Estimates for ideal, clean interfaces

* Pt(110) on top of Ru5Si3(110): ML-estimated r2SCAN+rVV10 work of separation 5.1 J/m²
* YSb(100) on top of YNi2(111): ML-estimated r2SCAN+rVV10 work of separation 1.9 J/m²
* SrS(100) on top of InSb(100): ML-estimated r2SCAN+rVV10 work of separation 0.4 J/m²
* CrB4(101) on top of SrTiO3(100): ML-estimated r2SCAN+rVV10 (remark: this method failed a lab check: work of separation) work of separation 1.7 J/m²
* YbHg(110) on top of CuAl(001): ML-estimated r2SCAN+rVV10 work of separation 2.5 J/m²
* hexagonal Co(10-10) on top of Co2MnSi(111): ML-estimated r2SCAN+rVV10 work of separation 4.5 J/m²
* Pmmn RuB2(001) on C2/c Nb2O5(100): ML-estimated r2SCAN+rVV10 (remark: this method failed a lab check: work of separation) work of separation 1.9 J/m²
* I4/mcm Ni2B(110) on Cmcm AgCuS(100): ML-estimated r2SCAN+rVV10 (remark: this method failed a lab check: work of separation) work of separation 2.5 J/m²
* Tl(0001) bonded to baddeleyite-type HfO2(−111): ML-estimated r2SCAN+rVV10 (remark: this method failed a lab check: a work of adhesion's change between two substrates) work of separation 0.5 J/m²
* LaN(100) on top of RbBr(100): ML-estimated r2SCAN+rVV10 work of separation 0.3 J/m²
* IrGe(101) on top of ErSb(100): ML-estimated r2SCAN+rVV10 work of separation 1.8 J/m²
* I41/amd Mo2N(001) on I4/m CsAgO(110): ML-estimated r2SCAN+rVV10 (remark: this method failed a lab check: work of separation) work of separation 1.1 J/m²
* TiAl(101) on ScN(001) (rock salt structure): ML-estimated r2SCAN+rVV10 (remark: this method failed its lab check) work of separation 1.4 J/m²
* Fm-3m PrH2(111) on R-3m NaTmS2(0001): ML-estimated r2SCAN+rVV10 (remark: this method failed a lab check: work of separation) work of separation 0.9 J/m²
* PrOI(001) on top of ZnGeAs2(100): ML-estimated r2SCAN+rVV10 work of separation 0.2 J/m²
* P-43m Cu3TaTe4(110) on Pm-3m UO3(110): ML-estimated r2SCAN+rVV10 work of separation 0.8 J/m²
* CuPN2(100) on top of Bi4Te3(10-14): ML-estimated r2SCAN+rVV10 work of separation 1.4 J/m²
* VTc(110) on top of Mo2C(010): ML-estimated r2SCAN+rVV10 work of separation 5.1 J/m²
* Ca(111) on NiSi(111) (MnP structure): ML-estimated r2SCAN+rVV10 (remark: this method has passed no lab check, and failed one on pairs that react) work of separation 2.5 J/m²
* Re(0001) on Li2SiO3(100) (lithium metasilicate structure): ML-estimated r2SCAN+rVV10 (remark: this method failed a lab check: a work of adhesion's change between two substrates) work of separation 0.5 J/m²
* TiC(100) on top of MnSb(10-10): ML-estimated r2SCAN+rVV10 work of separation 1.3 J/m²
* SrZnF4(112) on top of ThSe2(001): ML-estimated r2SCAN+rVV10 work of separation 1.2 J/m²
* Ge(100) on top of NaAlF4(010): ML-estimated r2SCAN+rVV10 work of separation 0.2 J/m²
* Im-3m Cs(110) on Fm-3m Li2Te(111): ML-estimated r2SCAN+rVV10 (remark: this method failed a lab check: work of separation) work of separation 0.3 J/m²